Estimates, from a fitted model

# ML-estimated band gap [electron volts]; ML-estimated elastic modulus [GPa]; ML-estimated volume per atom [Å³]; ML-estimated Debye temperature Θ_D [K]
Ce0.8Tb0.2N: 0.90 190 15.92 390
SrCa3Cl3F5: 8.10 74 16.90 367
TaCoO3: 2.68 210 10.93 439
MoS1.73Se0.27: 1.83 100 18.08 310
EuRbAsSe4: 1.23 26 30.0 151
CsDyCuO3: 1.70 100 16.77 296
HgCr1.2Sc0.8Se4: 0.66 64 22.9 194
LiNb3(BiI3)4: 0.65 24 36.2 116
CuSi2: 1.03 140 15.55 475
GaSb0.96As0.04: 0.66 80 28.3 273
Sr2O0.06N0.94Br: 2.43 78 24.2 269
SrBi3I3O4: 2.00 53 23.7 176
Y2Ni2O5: 2.83 190 11.63 464
LiIn5Te8: 1.14 32 34.0 160
K2PtCl5.4F0.6: 2.06 21 25.1 170
CsNd3Sn2O6: 2.28 90 18.93 272
Co2SnSe4: 0.55 90 19.60 263
InAl0.95Ga0.05F6: 8.03 77 12.61 402
P0.99Te0.01 (Cmce, #64): 0.42 48 20.1 295
Hg0.2Mg0.8SiTe3: 1.16 35 30.8 180
KSb3(WO6)2: 3.33 80 14.66 295
Pr0.8Er0.2IO: 4.18 55 25.1 200
K2Hg3Ge2O8: 2.97 53 16.28 216
WS1.7Se0.3: 1.99 100 18.23 256